Rough figures, taken from calculations and perturbed at random

According to approximate HSE06, a nearest-neighbor Ge_Zr–O_i pair in monoclinic zirconia (space group P2_1/c, #14) has a transition level above valence band (0/-2) of 2.44 eV.
At the approximate HSE06 level, a nearest-neighbor Sr_Hf–Sr_Hf pair in polar orthorhombic hafnium oxide (space group Pca2_1, #29) shows a transition level above valence band (-2/-4) of 1.59 eV.
At the approximate HSE06 level, a nearest-neighbor N_O–Ti_Hf pair in hafnium silicate (space group I4_1/amd, #141) shows a transition level above valence band (-1/-2) of 4.24 eV.
According to approximate HSE06, a nearest-neighbor V_O–V_O pair in alpha-quartz silica (space group P3_221, #154) has a transition level above valence band (0/-1) of 7.08 eV.
At the approximate HSE06 level, a nearest-neighbor Be_Si–Mg_Si pair in 4H-silicon carbide shows a transition level above valence band (-1/-2) of 1.3 eV.
According to approximate HSE06, a nearest-neighbor V_O–V_O pair in α-alumina (space group R-3c, #167) has a transition level above valence band (+4/+2) of 2.98 eV.
At the approximate HSE06 level, a nearest-neighbor C_S–Ti_Mo pair in 2H-molybdenum disulfide shows a transition level above valence band (0/-1) of 0.37 eV.
At the approximate HSE06 level, N on O's site in bixbyite In2O3 (space group Ia-3) shows a transition level above valence band (+2/0) of 1.49 eV.
According to approximate HSE06, N on C's site next to interstitial C in C (space group Fd-3m) has a transition level above valence band (+1/0) of 0.9 eV.